Estimates, from a fitted model

Columns: ML-estimated bulk modulus K [GPa]; ML-estimated thermal conductivity [W m⁻¹ K⁻¹]; ML-estimated average atomic volume [Å³]; ML-estimated shear modulus [gigapascals]
RbAl2PdBrCl8 = 11, 0.8, 28.9, 5.4
barium lutetium oxide BaLu2O4 = 130, 2.5, 15.05, 67
magnesium bismuth oxide Mg4Bi6O13 = 71, 2.1, 14.66, 37
Ni0.02Cu0.98 = 140, 320, 11.75, 49
Ti0.8Zr0.2 intermetallic = 100, 16, 18.70, 38
mercury zinc oxide HgZn2O3 (P-3m1, no. 164) = 110, 3.4, 12.66, 27
iron oxide Fe8O = 160, 19, 11.67, 73
Al0.88Ta0.072Ni3.04F0.008 = 180, 21, 11.43, 80
niobium titanium sulfide Nb0.43Ti0.57S2 = 52, 4.2, 19.20, 29
chromium titanium oxide Cr2TiO8 = 44, 3.2, 13.87, 28
TlTe2As = 32, 0.9, 30.5, 18
neodymium dysprosium cobalt oxide Nd0.6Dy0.4CoO2.985 = 180, 3.3, 10.72, 90
strontium magnesium oxide Sr2Mg3O5 = 120, 6.5, 12.53, 79
zinc cobalt copper oxide Zn0.04Co0.96CuO2 = 190, 12, 10.03, 68
NaCaFeF6 = 48, 2.9, 13.78, 24
GeSbSe (I4/mmm, no. 139) = 27, 2.5, 27.6, 17